Within ML-r²SCAN, non-crystalline Zr0.73Hf0.12Al0.11Si0.04 (remark: a learned potential made the glass) is found to have a volumetric mass density of 6.99 g cm⁻³.
amorphous In60Ge23W17 oxide was studied in ML-r2SCAN+rVV10 (remark: a learned potential made the glass), where its volumetric mass density equals 6.33 g cm⁻³.
Within ML-r2SCAN+rVV10, amorphous Nb21As28Se51 (remark: a learned potential made the glass) is found to have a volumetric mass density of 4.81 g cm⁻³.
Within ML-r2SCAN+rVV10, amorphous Si43Ti35Ge22 oxide (remark: a learned potential made the glass) is found to have a volumetric mass density of 2.97 g cm⁻³.
Ta0.66Si0.18Zr0.16O2.33 glass was studied in ML-r2SCAN+rVV10 (remark: a learned potential made the glass), where its volumetric mass density equals 6.32 g cm⁻³.
Within ML-r2SCAN+rVV10, Nb0.37Ti0.33Hf0.3O2.19 glass (remark: a learned potential made the glass) is found to have a volumetric mass density of 5.70 g cm⁻³.
non-crystalline Pd0.42Ta0.4Zr0.08P0.1 was studied in ML-r²SCAN (remark: a learned potential made the glass), where its volumetric mass density equals 12.73 g cm⁻³.
non-crystalline Fe0.65Zr0.16Ni0.11W0.08 was studied in ML-r²SCAN (remark: a learned potential made the glass), where its volumetric mass density equals 8.68 g cm⁻³.
Ta0.84Si0.09La0.07O2.39 glass was studied in ML-r2SCAN+rVV10 (remark: a learned potential made the glass), where its volumetric mass density equals 6.99 g cm⁻³.
Within ML-r2SCAN+rVV10, Pb0.18Se0.82 glass (remark: a learned potential made the glass) is found to have a volumetric mass density of 5.21 g cm⁻³.
Within ML-r2SCAN+rVV10, Si0.69Y0.31O1.84 glass (remark: a learned potential made the glass) is found to have a volumetric mass density of 3.26 g cm⁻³.
tungsten hafnium boron oxynitride glass (Hf/(W+Hf+B) = 0.47, B/(W+Hf+B) = 0.06, N/(N+O) = 0.47) was studied in ML-r2SCAN+rVV10 (remark: a learned potential made the glass), where its volumetric mass density equals 8.72 g cm⁻³.
Al0.34Si0.33Ga0.21Zn0.12O1.6 glass was studied in ML-r2SCAN+rVV10 (remark: a learned potential made the glass), where its volumetric mass density equals 3.39 g cm⁻³.
Within ML-r2SCAN+rVV10, Ta0.51Te0.13Se0.36 glass (remark: a learned potential made the glass) is found to have a volumetric mass density of 10.17 g cm⁻³.
Within ML-r2SCAN+rVV10, amorphous Y52Al48 oxide (remark: a learned potential made the glass) is found to have a volumetric mass density of 4.29 g cm⁻³.
Within ML-r²SCAN, amorphous Hf67B26N7 (remark: a learned potential made the glass) is found to have a volumetric mass density of 12.71 g cm⁻³.
Ta0.53Hf0.47O2.27 glass was studied in ML-r2SCAN+rVV10 (remark: a learned potential made the glass), where its volumetric mass density equals 8.46 g cm⁻³.
Within ML-r2SCAN+rVV10, Si0.72Zr0.16Na0.12O1.82 glass (remark: a learned potential made the glass) is found to have a volumetric mass density of 2.70 g cm⁻³.
Within ML-r2SCAN+rVV10, Hf0.77Ga0.12Zr0.11O1.94 glass (remark: a learned potential made the glass) is found to have a volumetric mass density of 8.64 g cm⁻³.
Within ML-r2SCAN+rVV10, Ge0.28Sb0.22Te0.5 glass (remark: a learned potential made the glass) is found to have a volumetric mass density of 5.70 g cm⁻³.
silicon strontium aluminum oxynitride glass (Sr/(Si+Sr+Al) = 0.16, Al/(Si+Sr+Al) = 0.11, N/(N+O) = 0.5) was studied in ML-r2SCAN+rVV10 (remark: a learned potential made the glass), where its volumetric mass density equals 3.12 g cm⁻³.
Within ML-r2SCAN+rVV10, amorphous Hf87Si10Ta3 oxide (remark: a learned potential made the glass) is found to have a volumetric mass density of 8.76 g cm⁻³.
Within ML-r2SCAN+rVV10, B0.52Al0.41Ba0.07O1.47 glass (remark: a learned potential made the glass) is found to have a volumetric mass density of 2.73 g cm⁻³.
Within ML-r2SCAN+rVV10, Ta0.52Al0.36W0.12O2.2 glass (remark: a learned potential made the glass) is found to have a volumetric mass density of 6.12 g cm⁻³.